Machine-learning estimates, not calculations

Task: estimate the ML-predicted HSE06 result for Se replacing an O atom next to interstitial H in monoclinic Ga2O3 (remark: shallow levels aren't counted).
Answer: (+5/+3) level measured from the valence band maximum 0.47 eV

Task: estimate the ML-HSE06 result for substitutional In on the Si site immediately neighbouring a single C atom replacing Si in 4H-SiC.
Answer: binding energy for E_F pinned at the conduction band's bottom 0.2 eV

Q: What does surrogate HSE06 give for the Fe_Al-Ti_Al complex in wurtzite AlN (P63mc)?
A: The charge-neutral pair binding energy is 1.01 eV.

Task: estimate the ML-predicted HSE06 result for As on Al's site next to Fe on Al's site in α-Al2O3.
Answer: binding energy (positive if they attract) (As_Al(+2) + Fe_Al(+1) → As_Al–Fe_Al(+3)) -0.74 eV

Task: estimate the estimated r2SCAN result for the 0 state of Fe interstitial in GeO2 (α-quartz).
Answer: diffusion barrier 0.41 eV

Q: What does ML-HSE06 give for a V_C vacancy next to a Cr interstitial in diamond?
A: The binding energy in the neutral charge state is 9.45 eV.

Q: What does estimated r2SCAN give for interstitial C diffusion in MgO (Fm-3m) (rock-salt, charge -2)?
A: The diffusion barrier is 1.88 eV.

Task: estimate the ML-estimated HSE06 result for B on the W site paired with a vacant S site in 2H-WS2 (P63/mmc).
Answer: complex binding energy, B_W(-2) + v_S(0) → B_W–v_S(-2) 0.7 eV

Q: What does ML-HSE06 give for substitutional Ti on the Zn site and substitutional Ge on the Zn site on neighbouring sites in cubic ZnTe?
A: The charge-neutral pair binding energy is 0.18 eV.

Task: estimate the ML-HSE06 result for Lu on Hf's site next to Ta on Hf's site in ferroelectric orthorhombic HfO2 (remark: shallow levels aren't counted).
Answer: energy of the 0/-1 transition above the valence band top 4.82 eV

Task: estimate the estimated HSE06 result for a single Li atom replacing Ga directly beside a single K interstitial in α-GaN (remark: shallow levels aren't counted).
Answer: +1/0 thermodynamic level below the CBM 3.03 eV

Q: What does ML-HSE06 give for the nearest-neighbour configuration of the Br_Te substitutional defect and Ag at a site normally held by Cd in sphalerite-type CdTe?
A: The equilibrium binding energy at the conduction band's bottom is 0.55 eV.

Q: What does ML-predicted HSE06 give for the N interstitial adjacent to Sc substituting for Zr in monoclinic ZrO2 (P21/c) (remark: shallow levels aren't counted)?
A: The transition level above valence band (-2/-3) is 3.8 eV.

Q: What does ML-estimated HSE06 give for a nearest-neighbor pair of an extra, interstitial Cu atom and a Cr interstitial in silicon?
A: The binding energy, neutral complex from neutral partners is 0.66 eV.

Task: estimate the estimated HSE06 result for Hf on the B site beside As in place of one B atom in h-BN (P63/mmc).
Answer: energy lowering upon pairing, As_B(0) + Hf_B(+1) → As_B–Hf_B(+1) 0.69 eV

Q: What does surrogate r2SCAN give for interstitial Zr [+2] in ZnSe (zinc-blende)?
A: The energy barrier for diffusion (excluding formation) is 1.32 eV.